Machine-learning estimates, not calculations

1. Cu2CdGeS4(010) on an Ag3AsS4(010) substrate: surrogate r²SCAN+rVV10 work per unit area to separate the interface into two free surfaces 0.7 J m-2